orthorhombic ScCoGe$_2$ (Pbam), (0 1 0)-oriented surface; ML-r²SCAN; work function φ 4.34 eV
triclinic Cs$_2$PbO$_2$ (P$\bar{1}$), Bi substitutional on Pb (BiPb); an ML model of the study of a defect (r2SCAN+rVV10, against HSE06's band edges) (remark: further charges may be stable); E$_{form}$ (mid-gap Fermi level, growth conditions favoring the defect) 0.34 eV